Crystal & Space group & System & Functional & Remark & Result \\
\hline
orthorhombic Co1 Pd3 Si3 & #62 & one cobalt and one silicon atom with their lattice sites swapped, charge: 0 & ML-r2SCAN & - & formation energy of a close antisite pair 1.66 eV \\
amorphous W78Si22 oxynitride with 39% N & - & - & ML-r2SCAN+rVV10 & a learned potential made the glass & modulus of elasticity 96 GPa \\